# Predictions of a model fitted to DFT for materials that may not exist (not first-principles results)

Calculations on the Fe3Al2Si3(001) [P-1]/ZrO2(110) [Fm-3m] interface with ML-r²SCAN+rVV10 with HSE06 band edges yield a ΔE_v (Fe3Al2Si3 relative to ZrO2) of 3.77 eV.
With ML-r²SCAN+rVV10 with HSE06 band edges, we obtain for the CdCN2(11-20) [R-3m]/CdZnTe2(100) [P-4m2] [zincblende (110)] interface a ΔE_v (CdCN2 relative to CdZnTe2) of -0.89 eV.
With an ML model of a learned potential, we obtain for Si33.7Ti1.4O54.5N10.4 glass a dens. of 2.38 g/cm3.
With ML-r²SCAN+U, we obtain for CuNiO2 (C2/m) an incompressibility of 172 GPa.
With ML-r²SCAN with HSE06's shift, we obtain for amorphous P55Se35Te10 (remark: a learned potential made the glass; this method failed a lab check) a predicted Tauc bandgap E_g of 1.22 eV.
With ML-r²SCAN, we obtain for Sr3ZnSb2O9 (P-3m1) (remark: without LO-TO splitting) a highest optical phonon frequency at Γ of 793 cm-1.
With ML-r²SCAN+rVV10 with HSE06 band edges, we obtain for R-3 NiTiO3(0001) on P42/mnm SnO2(100) a ΔE_v (NiTiO3 relative to SnO2) of 2.21 eV.
With ML-r²SCAN with HSE06 band edges, we obtain for SiGe(110) with a TiZn2 overlayer (remark: this method failed a lab check) a Schottky barrier Φ_n of 0.55 eV.
With ML-r²SCAN, we obtain for ZnTe(001) with a VPt overlayer an interfacial energy of 1.18 J/m².
Calculations on amorphous S61Ca25Hf14 oxynitride with 19% N with ML-r²SCAN (remark: a learned potential made the glass) yield a static relative permittivity ε_r of 9.0.
With ML-r²SCAN+rVV10 with HSE06 band edges, we obtain for the AlSb(111)B [F-43m]/CsCl(110) [Pm-3m] interface a ΔE_v (AlSb relative to CsCl) of 3.49 eV.
Calculations on O24 Pb8 Sn1 Ti3 Zr4 (I4mm, No. 107) with ML-r²SCAN yield an incompressibility of 107 GPa.
With ML-r²SCAN with HSE06's shift, we obtain for Nb20.7Ta5.7W2O71.7 glass (remark: a learned potential made the glass; this method failed a lab check) a predicted Tauc bandgap E_g of 4.12 eV.
With ML-r²SCAN+rVV10, we obtain for Hf16.7Si13.8La5.8O52.3N11.5 glass (remark: a learned potential made the glass) an energy of formation of -3.07 eV/atom.
Calculations on the (130) face of Al16 N17 Sc1 (Cmc21, No. 36) with ML-r²SCAN yield an ionization potential of 5.15 eV.
Calculations on Pb(001) on LaScO3(010) with ML-r²SCAN+rVV10 with HSE06 band edges yield a Schottky barrier Φ_n of 2.67 eV.
With ML-r²SCAN+rVV10 with HSE06 band edges, we obtain for YGe(001) [Cmcm] on top of AlGaAs2(112) [P-4m2] [zincblende (110)] (remark: this method failed a lab check) a Schottky barrier Φ_n of 0.89 eV.
Calculations on F6 Pd1 Y1 (P-1, No. 2) with ML-r²SCAN+rVV10 yield a ΔH_f of -2.90 eV/atom.
Calculations on Ag2 Al1 Cu1 F6 (C2/m, No. 12) with ML-r²SCAN yield a m_h* of 9.6 mₑ.
With ML-r²SCAN, we obtain for UO2F2 (uranyl difluoride) (Pnma, No. 62) (at 300 kelvin) a κ_lat without phonon-isotope scattering of 2.28 W m-1 K-1.
With ML-r²SCAN, we obtain for the (0001) face of Mn3 P9 Si1 (P63/mmc, No. 194) a surface energy γ of 1.09 J/m².
Calculations on a barium-on-platinum antisite defect (BaPt) in BaPtO3 (barium platinate) (Pm-3m, No. 221) with ML-r²SCAN with HSE06 band edges (remark: further charges may be stable) yield a charge-state transition level (0/−) referenced to the VBM of 0.31 eV.
With ML-r²SCAN, we obtain for GeSiTe glass (atomic ratio Ge:Si:Te = 21:22:57) (remark: a learned potential made the glass) a static relative permittivity ε_r of 16.2.
With ML-r²SCAN, we obtain for Cu3 Sr1 Zn2 (Cmcm, No. 63) a ħω_p of 4.29 eV.